Estimates, from a fitted model

# ML-estimated formation enthalpy [eV/atom]; ML-estimated melting point [K]; ML-estimated shear modulus [gigapascals]
NdTmO₃ = -3.85, 2500, 76
Ga₂TiO₅ = -2.60, 1800, 77
Mn₂Ir = -0.26, 1900, 100
Li₂SMo₂O₁₀ = -1.97, 870, 19
FeAg₂GeS₄ = -0.42, 1100, 20
Cs4RbPbCl7 = -1.99, 850, 6.4
Mg₅N₄ = -0.84, 1800, 80
Cu₃SbW₄ = 0.12, 1700, 80
YbBr₀.₀₆Al₂.₉₄ = -0.36, 1500, 57
Cu₂FeSnTe₄ (space group I-42m) = -0.18, 900, 19
CeCuS = -1.39, 1700, 38
Ti₀.₉Nb₀.₁O₂ = -3.23, 2000, 90
FeNiWS₅ = -0.58, 1100, 27
LiCu₂Pb (space group Fm-3m) = -0.09, 960, 28
Re₀.₈Cl₀.₂O₂ = -1.61, 1500, 70
tritungsten carbide = -0.04, 2900, 170
ytterbium dioxide = -3.15, 2200, 69
MgBr₂(H₂O)₆ = -1.20, 530, 11
Na₂SiCl₆ = -1.76, 570, 6.8
Cu₂CrO₅ (space group C2/m) = -1.23, 1100, 27
Ag₂Au = -0.04, 1200, 33
TmPH₅CO₇ (space group P-1) = -1.88, 710, 18
Sr₀.₈Mg₀.₂O = -3.05, 2300, 62
Cs₂TeH₆ = -0.33, 540, 5.0